Surrogate-model predictions

1. 3C-SiC [F-43m], Co hopping between interstitial positions, +2 charge state: ML-estimated r²SCAN migration barrier 2.49 eV
2. GaN [P63mc], W migration by the interstitial mechanism, wurtzite, charge +6: surrogate HSE migration barrier 2.17 eV
3. bixbyite Y2O3 [Ia-3], P hopping between interstitial positions, +5 charge state: ML-predicted r²SCAN migration barrier 2.6 eV